Estimates, from a fitted model

ML-estimated formation energy [eV/atom]:
LiH₂ClS = -0.9
Ca₃Sn₂HF₁₃ = -3.2
Cu₂NH = 0.13
La₂Au₅Br₂₁ = -0.76
Sc2MoCl10O19 = -0.66
Na₆Ti₆SnS₁₇ = -1.4
SrLiN = -0.60
Ca3Ta2O8 = -3.3
GdP2 = -1.2
SiAg8Se6 = -0.23
Co₂Pd₅ = -0.03
MoOI₂ = -0.9
HfAl2.5Zn0.5 = -0.43
Ga₄CO₄ = -1.7
Zn₀.₉₅Co₀.₀₅S = -1.0